# ML estimates for known or invented materials (not first-principles results)

a-In0.16Si0.44Te0.4 by ML-r2SCAN (remark: a learned potential made the glass) => static relative permittivity 19
amorphous B72H28 at 1.820 g/cm³ by ML-r2SCAN (remark: a learned potential made the glass) => static relative permittivity 10